Q: What does ML-r²SCAN give for LaErO3 (R-3c) (remark: 4f levels left out)?
A: The estimated Eg is 4.8 eV.

Task: estimate the ML-r2SCAN+rVV10 result for amorphous SnO2–In2O3–Ga2O3 (71.8 mol% SnO2, 21.2 mol% In2O3, 7.1 mol% Ga2O3) (remark: a learned potential made the glass).
Answer: energy of formation -1.8 eV/atom

Q: What does ML-r²SCAN give for ordered BeTe0.5Se0.5 (No. 122)?
A: The electron effective mass is 0.4 m_e.

Task: estimate the ML-r2SCAN, with HSE06's ε∞ result for Mg2MnSnO6 (No. 146).
Answer: static εr 12

Task: estimate the ML-r2SCAN+rVV10 result for cubic ZrN (100) with a trigonal Ag2F (10-10) overlayer (remark: this method failed a lab check).
Answer: work per unit area to separate the interface into two free surfaces 2.7 J/m^2

Q: What does ML-r²SCAN give for V4Ni5 (No. 12)?
A: The plasma frequency is 2.3 eV.

Task: estimate the ML-r2SCAN+rVV10 result for CrPSe3O (No. 12) (remark: without LO-TO splitting).
Answer: maximum zone-center phonon frequency (no LO-TO splitting) 845 cm-1

Task: estimate the ML-r2SCAN+rVV10 result for Y2UO6 (No. 71).
Answer: κL (avg., isotopically pure, 300 K, r2SCAN-BTE) 9 W m⁻¹ K⁻¹